# Approximate values from a learned model for real and hypothetical materials (not simulated directly)

Formula; Space group; Theory; Hole mass [m_e]
NaPbMnBr₅; No. 15; ML-r2SCAN+U+rVV10; 1.94